According to ML-DFT (r2SCAN), Pt9Mo5Y2Ba4O30 in R-3 has a volume per atom of 13 Å^3/atom.
At the ML-r2SCAN+rVV10 level, Tl2La in C2/m shows a volume-normalized absorption cross section of a small nanosphere in water (700–1350 nm) of 4.4 μm²/μm³.
According to ML-r2SCAN+rVV10, Al2BeC2 in P3m1 has a crystal density of 2.8 g cm⁻³.
At the ML-DFT (r2SCAN) level, Ga2PdCa2 in P4/mbm shows an unscreened intraband plasma energy of 4.1 eV.
According to ML-DFT (r2SCAN), Fe5Sc8 in R-3m has a solar energy absorption of an opaque layer of 44 %.
At the ML-r2SCAN+SOC level, Ba3Zn3SeO14As2 in P321 shows a conduction band spin-splitting energy of 0 meV.
According to ML-DFT (r2SCAN), Au9AgGa3Zn3Zr3 in I-43m has an elastic stiffness C13 of 111 GPa.
According to ML-DFT (r2SCAN), CuNiTi6 in I4/mmm has an energy of the lowest non-ferromagnetic order relative to the ferromagnetic state of -6 meV per magnetic atom.